Formula, Functional, Remark, Predicted Tauc gap [eV]
a-Al0.9Ge0.1O1.55, ML-r2SCAN with HSE06's shift, a learned potential made the glass; this method failed a lab check, 5.01